formula	symmetry	system	theory	remark	result
amorphous (TiO2)0.611(Al2O3)0.194(Ta2O5)0.194	-	-	ML-r²SCAN	a learned potential made the glass	static dielectric constant 19
triclinic LiBe3VSi3P8	P-1	-	ML-r²SCAN	-	estimated band gap 0.2 eV
orthorhombic Ca2Ir3Rh4	Fmmm	-	ML-r²SCAN	-	plasma frequency 4.1 eV
SrHf0.5Sn0.5O3/KNbO3 heterojunction, pseudomorphic on KTaO3(001)	-	-	an ML model of a dielectric-dependent hybrid + spin-orbit coupling	this method failed a lab check	hole barrier from the first layer into the second -0.6 eV
In0.3125Ga0.6875P0.25Sb0.75/Hg0.1875Cd0.5Mg0.3125Se heterojunction, pseudomorphic on InP(001)	-	-	ML-HSE06 + spin-orbit coupling	this method failed a lab check	hole barrier from the first layer into the second 1.5 eV
amorphous (SiO2)0.693(Al2O3)0.17(B2O3)0.137	-	-	ML-r²SCAN	a learned potential made the glass	static dielectric constant 4.4
largely disordered CuSr on amorphous HfO2 with 7 O/nm² between them	-	-	ML-r²SCAN	a learned potential made the glass; this method failed a lab check	effective work function 3.5 eV
rhombohedral ZnGaAsS	R3m	cerium substitutional on zinc	ML-HSE	further charges may be stable	transition level above valence band (0/-1) 2.0 eV
Ag with Bi in solid solution (600 K)	-	-	ML-r²SCAN	-	free energy of segregation to grain boundaries -0.3 eV
AgAlO2	Pna21	interstitial H	ML-r2SCAN with HSE06 band edges	further charges may be stable	transition level above valence band (+1/0) 2.3 eV
cubic Ru2HfSi (100) surface	Fm-3m	-	ML-r²SCAN	-	ionization energy 3.4 eV
monoclinic Sr3SnI2	C2/c	-	ML-r2SCAN+rVV10	-	bulk modulus 22 GPa